Machine-learning estimates, not calculations

When tetragonal VNi₃(112) deposited on tetragonal K₂PtCl₄(111) is calculated with estimated r2SCAN+rVV10 (remark: this method failed a lab check: work of separation), the work of separation per unit area is 1.41 J/m².
When cubic Ba₃SnO(110) deposited on orthorhombic Pd₃B(001) is calculated with estimated r2SCAN+rVV10, the work of separation per unit area is 1.78 J/m².
When cubic YbIn(110) deposited on trigonal MgI₂(0001) is calculated with estimated r2SCAN+rVV10 (remark: this method failed a lab check: work of separation), the work of separation per unit area is 0.35 J/m².
When tetragonal Sr₂Nb₅O₉(001) deposited on orthorhombic TaB(111) is calculated with estimated r2SCAN+rVV10, the work of separation per unit area is 1.84 J/m².
We ran estimated r2SCAN+rVV10 on cubic Ir(111) deposited on cubic YNiSb(110) (remark: this method failed a lab check: work of separation) and found that its work of separation per unit area is 3.35 J/m².
We ran estimated r2SCAN+rVV10 on an Y(0001) coating on Mo-terminated Mo₃Si(001) (remark: this method has passed no lab check, and failed one on pairs that react) and found that its interface separation energy is 3.14 J/m².
We ran estimated r2SCAN+rVV10 on cubic SrO(100) deposited on orthorhombic CaPtO₃(110) and found that its work of separation per unit area is 1.13 J/m².
We ran estimated r2SCAN+rVV10 on rhombohedral LaCuO₃(101̄4) deposited on cubic Cu(110) and found that its work of separation per unit area is 2.32 J/m².
When orthorhombic TiSi(110) deposited on tetragonal WO₃(001) is calculated with estimated r2SCAN+rVV10 (remark: this method failed a lab check: work of separation), the work of separation per unit area is 1.6 J/m².
When orthorhombic SrIn₂O₄(001) deposited on cubic SrS(100) is calculated with estimated r2SCAN+rVV10, the work of separation per unit area is 0.87 J/m².
We ran estimated r2SCAN+rVV10 on hexagonal SrAg₅(101̄0) deposited on TaN(112̄0) (P6̄2m) and found that its work of separation per unit area is 1.93 J/m².
We ran estimated r2SCAN+rVV10 on monoclinic ZnAs₂(100) deposited on rhombohedral NaErS₂(101̄4) and found that its work of separation per unit area is 0.6 J/m².